Neural-network predictions for known or invented materials:

## SrZn2S3 in #36
ML-r²SCANh results
predicted VBM–CBM gap: 3.40 eV

## NaLi2Ba3Au2Po2Te6 in Cmm2
ML-r²SCAN+rVV10 results
elastic shear modulus: 18.1 GPa

## Y27SiB53 in P-6m2, (10-11) surface
ML-r²SCAN results
surface formation energy: 1.93 J m⁻²

## SrTeON2 in #33
ML-rev-vdW-DF2 results
predicted VBM–CBM gap: 1.87 eV

## cubic TmAu(111) on top of B2 VTc(100)
ML-r²SCAN+rVV10 results
remark: this method failed a lab check
interface separation energy: 3.53 J m⁻²

## NiRuMoRa2 in #62
ML-r²SCAN+rVV10 results
predicted VBM–CBM gap: 0.00 eV

## ZrTaSn(101) in #139
ML-r²SCAN results
vacuum work function: 3.95 eV

## a-HfO2–Al2O3–ZrO2–La2O3 (55.9 mol% HfO2, 21.1 mol% Al2O3, 19.9 mol% ZrO2, 3.1 mol% La2O3)
ML-r²SCAN+rVV10 results
remark: a learned potential made the glass
formation energy E_f: -3.58 eV atom⁻¹

## AgTeO3 in #11
ML-r²SCAN results
effective mass of electrons: 1.06 m0

## β-cobalt metal, dilute-limit Mg incorporation
ML-r²SCAN results
ΔH_sol (elemental solute reference): 0.68 eV

## cubic YIr2(100)/cubic NaBr(100) stack
ML-r²SCAN+rVV10 with HSE06 band edges results
remark: this method failed a lab check
n-type Schottky barrier: 1.45 eV

## BaGa5Si3 in #63
ML-r²SCAN results
ΔHf: -0.18 eV atom⁻¹

## MgZnTe2 in I-42d, Mg vacancy
ML-r²SCAN+rVV10 with HSE06 band edges results
remark: further charges may be stable
acceptor level (0/-1) above Ev: 0.69 eV

## P-4m2 Si3Ge(210) [diamond structure (310)] on P4mm BaTiO3(110), fit 3
ML-r²SCAN+rVV10 with HSE06 band edges results
valence band lineup (Si3Ge measured from BaTiO3): 3.21 eV

## TlSnPN4(011) in #33, from the bulk band edges
ML-HSE06 results
E_vac − E_VBM: 5.86 eV

## KY2Bi20Cu12O24S10(001) in #25
ML-RPBE results
energy of oxygen adsorption with the revised Perdew–Burke–Ernzerhof (RPBE) functional: 1.18 eV